orthorhombic Fe6Co2NiP6W3 (Pmn21); ML-DFT (r2SCAN); estimated Eg: 0.00 eV
La5Ta6Zn5O2 (P63/mcm); ML-DFT (r2SCAN); estimated Eg: 0.00 eV
monoclinic Sn3C13 (P2); ML-r²SCAN+rVV10; estimated Eg: 0.00 eV
orthorhombic Sc6CoGa5 (Cmmm); ML-DFT (r2SCAN); estimated Eg: 0.00 eV